A fitted model's guesses (not simulated directly):

| Compound | Space group | System | Theory | Remark | Result |
|---|---|---|---|---|---|
| RhPdIrGa | Pmmm | - | ML-DFT (r2SCAN) | - | modulus of rigidity (G) 92 GPa |
| Lu<sub>3</sub>GeSi<sub>4</sub> | Imma, #74 | - | ML-DFT (r2SCAN) | - | ħω_p 4.0 eV |
| glassy Si<sub>7</sub>Te<sub>93</sub> | - | - | ML-r²SCAN+rVV10 | a learned potential made the glass | density ρ 5.5 g/cm^3 |
| selenium monosulfide (SeS) | Fddd, #70 | (010) slab, from the bulk band edges | ML-r²SCAN+rVV10 | - | ionization potential 5.3 eV |